1. GaBiS (#12), neutral Bi monovacancy (V_Bi), Bi-rich: ML-r2SCAN+rVV10 defect formation enthalpy ΔH_f 1.31 eV
2. Ba3Ti3S6(BS3)2 (P-62m), neutral S vacancy, S-rich: ML-DFT-r2SCAN defect formation enthalpy ΔH_f 0.59 eV
3. HgAg₂GeS₄ (#82), neutral S monovacancy (V_S), S-rich: ML-r2SCAN+rVV10 defect formation enthalpy ΔH_f 1.59 eV
4. Rh₅VTi₂ (#55), neutral Ti monovacancy (v_Ti), Ti-rich: ML-DFT-r2SCAN defect formation enthalpy ΔH_f 3.61 eV
5. ordered MoSe₀.₅S₁.₅ (#187), neutral Mo monovacancy (V_Mo), Mo-rich: ML-r2SCAN+rVV10 defect formation enthalpy ΔH_f 6.60 eV
6. Y₃LaSe₆ (#11), neutral Se monovacancy (V_Se), Se-rich: ML-DFT-r2SCAN defect formation enthalpy ΔH_f 3.55 eV
7. NiHfS2 (P3m1), neutral S vacancy, S-rich: ML-DFT-r2SCAN defect formation enthalpy ΔH_f 3.50 eV
8. PtZnSe₂ (#14), neutral Se monovacancy (V_Se), Se-rich: ML-DFT-r2SCAN defect formation enthalpy ΔH_f 2.81 eV
9. In₆Pd₆Ni₄Zr₁₀Sb₃Te (#1), neutral In monovacancy (V_In), In-rich: ML-DFT-r2SCAN defect formation enthalpy ΔH_f 3.12 eV
10. SmMn4Al4 (P42/n), neutral Mn vacancy, Mn-rich: ML-DFT-r2SCAN defect formation enthalpy ΔH_f 1.39 eV
11. ZrSr₂GeO₆ (#148), neutral O monovacancy (V_O), O-rich: ML-DFT-r2SCAN defect formation enthalpy ΔH_f 5.66 eV
12. U₂Cs₅S₄ICl₈ (#71), neutral I monovacancy (V_I), I-rich: ML-r2SCAN+rVV10 defect formation enthalpy ΔH_f 2.44 eV
13. Al₉Y₉As₁₆N₂ (#1), neutral Al monovacancy (V_Al), Al-rich: ML-DFT-r2SCAN defect formation enthalpy ΔH_f 2.54 eV
14. Cu2ScO4 (C2/c), neutral O vacancy, O-rich: ML-DFT-r2SCAN defect formation enthalpy ΔH_f 2.26 eV
15. SrCu9Al4 (R3c), neutral Al vacancy, Al-rich: ML-DFT-r2SCAN defect formation enthalpy ΔH_f 1.82 eV
16. Ba₂CaGe₃Pt₉ (#65), neutral Ba monovacancy (V_Ba), Ba-rich: ML-r2SCAN+U defect formation enthalpy ΔH_f 3.70 eV
17. Al3BP4 (P-43m), neutral P vacancy, P-rich: ML-DFT-r2SCAN defect formation enthalpy ΔH_f 4.12 eV
18. SnCuZnMnS₄ (#5), neutral S monovacancy (V_S), S-rich: ML-DFT-r2SCAN defect formation enthalpy ΔH_f 2.33 eV
19. Be₉BO₉N (#8), neutral B monovacancy (V_B), B-rich: ML-DFT-r2SCAN defect formation enthalpy ΔH_f 8.35 eV
20. Sr2PdSi (R3m), neutral Si vacancy, Si-rich: ML-DFT-r2SCAN defect formation enthalpy ΔH_f 1.95 eV
21. LaGeSe₃ (#163), neutral Se monovacancy (V_Se), Se-rich: ML-HSE06+D3 defect formation enthalpy ΔH_f 2.00 eV
22. ordered In₀.₅Al₀.₅Sb (#36), neutral Sb monovacancy (V_Sb), Sb-rich: ML-r2SCAN+rVV10 defect formation enthalpy ΔH_f 2.85 eV
23. In₄ZrSr₃Na₂O₁₂ (#2), neutral In monovacancy (V_In), In-rich: ML-DFT-r2SCAN defect formation enthalpy ΔH_f 7.57 eV
24. C₄H₄O₅N (#2), neutral O monovacancy (V_O), O-rich: ML-DFT-r2SCAN defect formation enthalpy ΔH_f 1.96 eV